Machine-learning estimates, not calculations

1. Cd (0001)/orthorhombic perovskite-type LaInO3 (010) interface: ML-predicted r2SCAN+rVV10 (remark: this method failed a lab check: a work of adhesion's change between two substrates) interface separation energy 1.8 J/m2
2. Cc Ga2Se3(010) on Fm-3m CaS(100): ML-predicted r2SCAN+rVV10 work of separation per unit area 0.6 J/m2
3. Pm-3m HoTl(110) on Pm-3m Cu3Au(111): ML-predicted r2SCAN+rVV10 work of separation per unit area 2.49 J/m2
4. C2/c GdNbO4(010) on F-43m ZnTe(110): ML-predicted r2SCAN+rVV10 work of separation per unit area 0.29 J/m2
5. Fm-3m Cu(111) on P-1 Nb2Se9(010): ML-predicted r2SCAN+rVV10 (remark: this method failed a lab check: work of separation) work of separation per unit area 1.39 J/m2
6. P2_1/c MoO2 (10-1) deposited on P3_121 GaPO4 (0001): ML-predicted r2SCAN+rVV10 (remark: this method failed a lab check: work of separation) work of separation per unit area 1.51 J/m2
7. P4/mbm Hf3Ge2 (100) deposited on P6_3/mmc Os (10-11): ML-predicted r2SCAN+rVV10 work of separation per unit area 4.78 J/m2
8. P4/mmm CuAu (110) deposited on Pm-3m ThRh3 (100): ML-predicted r2SCAN+rVV10 work of separation per unit area 3.52 J/m2
9. P-42_1c Pd4Se (110) deposited on Fm-3m Ir (110): ML-predicted r2SCAN+rVV10 work of separation per unit area 4.65 J/m2
10. I4/mmm TiAl3 (001) deposited on I-42d CaGeN2 (001): ML-predicted r2SCAN+rVV10 (remark: this method failed a lab check: work of separation) work of separation per unit area 2.7 J/m2
11. P2/c GdTaO4 (001) deposited on P2_1 HfZrO4 (102) [ferroelectric hafnia (210)]: ML-predicted r2SCAN+rVV10 work of separation per unit area 1.77 J/m2
12. Immm V3B4 (001) deposited on Pm-3m LaB6 (111): ML-predicted r2SCAN+rVV10 work of separation per unit area 2.99 J/m2
13. P6_3/mmc Er (10-10) deposited on P6_3/mmc Ho (10-11): ML-predicted r2SCAN+rVV10 work of separation per unit area 2.29 J/m2
14. R-3m CuCrO2 (1-102) deposited on F-43m ZrCoBi (100): ML-predicted r2SCAN+rVV10 work of separation per unit area 1.63 J/m2
15. F-43m InP (110) deposited on I-42d CuGaSe2 (101): ML-predicted r2SCAN+rVV10 work of separation per unit area 0.65 J/m2
16. Fm-3m TbAs (100) deposited on I4/mmm TiAl3 (112): ML-predicted r2SCAN+rVV10 work of separation per unit area 1.58 J/m2
17. P4/mmm TiAl (101) deposited on Pnma PtGe (001): ML-predicted r2SCAN+rVV10 work of separation per unit area 2.81 J/m2
18. Fm-3m HfB12(111) on Fm-3m LaMg3(111): ML-predicted r2SCAN+rVV10 work of separation per unit area 4.25 J/m2
19. Pnnm FeAs2 (001) deposited on P6_3mc AlN (10-10): ML-predicted r2SCAN+rVV10 work of separation per unit area 1.75 J/m2
20. Fd-3m Ge(100) on Cmcm BaCu4S3(010): ML-predicted r2SCAN+rVV10 work of separation per unit area 0.89 J/m2
21. Cmcm ZrSi2 (001) deposited on I4/mcm Hf2Ge (211): ML-predicted r2SCAN+rVV10 work of separation per unit area 3.03 J/m2
22. Fd-3m Ti2C (111) deposited on Im-3m Na (111): ML-predicted r2SCAN+rVV10 work of separation per unit area 1.4 J/m2
23. P6_222 TaGe2 (10-11) deposited on P4/mmm TiAl (101): ML-predicted r2SCAN+rVV10 work of separation per unit area 3.1 J/m2
24. Pm-3m YPd3(100) on I-42m Cu2HgSiTe4(001): ML-predicted r2SCAN+rVV10 (remark: this method failed a lab check: work of separation) work of separation per unit area 1.73 J/m2
25. Sb (0001)/anti-CdI2-type Nb2C (01−12) interface: ML-predicted r2SCAN+rVV10 (remark: this method has passed no lab check, and failed one on pairs that react) interface separation energy 2.16 J/m2
26. P21/c NdSe2(100) on R-3m RbNdSe2(10-11): ML-predicted r2SCAN+rVV10 work of separation per unit area 0.42 J/m2
27. I-42d CuGaS2(110) on P-3m1 SrMg2As2(0001): ML-predicted r2SCAN+rVV10 work of separation per unit area 0.86 J/m2
28. I4/mcm Ba3TiS5 (001) deposited on P-42m AgIn5Se8 (001): ML-predicted r2SCAN+rVV10 work of separation per unit area 0.65 J/m2
29. Pbcn W2C(010) on P63/mmc Na3Sb(0001): ML-predicted r2SCAN+rVV10 (remark: this method failed a lab check: work of separation) work of separation per unit area 1.44 J/m2
30. Immm Ti3B4(001) on P-43m Cu3NbSe4(110): ML-predicted r2SCAN+rVV10 (remark: this method failed a lab check: work of separation) work of separation per unit area 1.82 J/m2
31. Pm-3m ZrRh3 (100) deposited on P-43m Cu3TaSe4 (110): ML-predicted r2SCAN+rVV10 (remark: this method failed a lab check: work of separation) work of separation per unit area 2.24 J/m2
32. Pm-3n Nb3Pt(111) on P63/mmc PdTe(0001): ML-predicted r2SCAN+rVV10 work of separation per unit area 3.8 J/m2